Estimates, from a fitted model

For each compound: ML-estimated elastic constant C11 [GPa]; ML-estimated melting point [K]
Cd₀.₉₉Au₀.₀₁ = 110 588
Fe₂HfSi = 380 2033
cubic Fe₀.₁₃Ni₀.₈₇ (Fm-3m, no. 225) = 240 1649
Zn₂Pd = 160 1073
Zn0.592Hg0.148Fe0.18Mg0.08Al2O4 (Fd-3m) = 280 1931
IN = 12 346
Sr9CrSb2Ru4O23 = 210 1780
Ce0.92Eu0.08O1.925 = 360 2709
Sr₀.₁Tm₀.₉₆Te₀.₉ = 120 2041
BN₀.₅As₀.₅ = 380 1607
STiV = 250 2076
RbSrF₃ = 90 1373
cubic Ag₀.₈₆Ir₀.₁₄ (Fm-3m, no. 225) = 160 1204
Ta₀.₆₃W₀.₃₇ = 350 3166
cubic CeRu₄Ba₁₂ (Im-3, no. 204) = 30 855
cubic Hg₃Sb₂ (Ia-3, no. 206) = 57 514